## BaY₂Te₄ (Cm), for T = 300 K
ML-r2SCAN+rVV10 results
κ_lat (c axis): 1.16 W/(m·K)

## ZnBeS₂ (Pna2₁), for T = 300 K
ML-r²SCAN results
κ_lat (c axis): 19.3 W/(m·K)

## K₂PrF₅ (Pnma), for T = 300 K
ML-r2SCAN+rVV10 results
κ_lat (c axis): 1.20 W/(m·K)

## BaCN₂ (Cmce), for T = 300 K
ML-r²SCAN results
κ_lat (c axis): 2.63 W/(m·K)